Surrogate-model predictions

{"compound": "Ibam Ti6Ge5(010) on Pm-3m YbHg(100)", "method": "estimated r2SCAN+rVV10", "work of separation [J/m²]": 2.33}